Neural-network predictions for possibly hypothetical materials:

C14H14S2 (P2_1/c, No. 14) / ML-r²SCAN / ε(0) 3.93
V3Sc4Sr8O21 (P-6m2, No. 187) / ML-HSE / predicted energy gap 1.44 eV
Cu3Y2RbS5 (Cmcm, No. 63) / ML-HSE06+D3 / ΔEf -1.45 eV/atom
SrScInO4 (Pmc21), neutral O vacancy, O-rich / ML-r²SCAN / E_form 4.97 eV
glassy Zr0.75Zn0.25O1.75 / ML-r2SCAN+rVV10 (remark: a learned potential made the glass) / tensile modulus 131 GPa
Y4MnSe7 (P21) / ML-HSE / ε∞ 7.61
Ca2SbN3 (Cmc2_1, No. 36), Li atom occupying a Ca lattice site (LiCa) / ML-r2SCAN with HSE06 band edges (remark: further charges may be stable) / (+/0) CTL above the VBM 0.47 eV
glassy Ti0.72Zr0.28O2 / ML-r²SCAN (remark: a learned potential made the glass) / static relative permittivity 29.2
HfOS (P213), Nb on Hf's site / ML-HSE (remark: further charges may be stable) / (0/-) CTL above the VBM 2.57 eV
NbN(100)/monolayer antimonene contact / ML-r2SCAN+rVV10 with HSE06 band edges (remark: this method failed a lab check) / n-type Schottky barrier 0.53 eV
amorphous S80Y20 oxide / ML-r²SCAN (remark: a learned potential made the glass) / formation energy E_f -2.38 eV/atom
Cr8Ti9Si2P2N5 (Fdd2, No. 43) / ML-r²SCAN / ΔEf -1.01 eV/atom
La2Ir4Ru3O12 (R3m) / ML-PBEsol + spin-orbit coupling / electron-phonon resistivity at 300 K 94 μΩ-cm
SbO2F (Pnna), (113) surface / ML-r2SCAN+rVV10 / ionization potential 8.76 eV
TcH6RuC7O5 (Cc) / ML-r2SCAN+rVV10 / hole effective mass 23.5 m_0
Pt15Ru9Ga2Hf (P4/mmm, No. 123) / ML-r²SCAN (remark: without LO-TO splitting) / ω_max(Γ) 240 1/cm